{"formula": "LaNi2Ca", "sg": "Pmma", "xc": "ML-DFT (r2SCAN)", "resistivity ρ at 300 K [uOhm cm]": 41.5}
{"formula": "KTi6SbC2O4", "sg": "P-31m", "xc": "ML-DFT (r2SCAN)", "resistivity ρ at 300 K [uOhm cm]": 66}
{"formula": "Zr4Au", "sg": "I4/m", "xc": "ML-DFT (r2SCAN)", "resistivity ρ at 300 K [uOhm cm]": 49}
{"formula": "SrYbTiCo2H8", "sg": "P63/mmc", "xc": "ML-DFT-PBEsol", "resistivity ρ at 300 K [uOhm cm]": 44.7}
{"formula": "Sc10Ta5Zn2Cu3Os20", "sg": "R3m", "xc": "ML-DFT (r2SCAN)", "resistivity ρ at 300 K [uOhm cm]": 31.1}
{"formula": "Ni4GaSi3", "sg": "Fm-3m", "xc": "ML-DFT-PBEsol", "resistivity ρ at 300 K [uOhm cm]": 11.4}
{"formula": "TiRh2", "sg": "P2/m", "xc": "ML-DFT (r2SCAN)", "resistivity ρ at 300 K [uOhm cm]": 25.4}
{"formula": "ZrNb2SiC", "sg": "Cmcm", "xc": "ML-DFT (r2SCAN)", "resistivity ρ at 300 K [uOhm cm]": 29.5}